Estimates from a network trained on simulations for materials that may not exist (not first-principles results).

According to ML-r2SCAN+U, V3Co6P2O16 (P-31m) has a valence-band hole effective mass of 9.4 m₀.